* ZrTa3C4 (Cmmm): ML-DFT (r2SCAN) electronic DOS at the Fermi energy 0.29 per eV per atom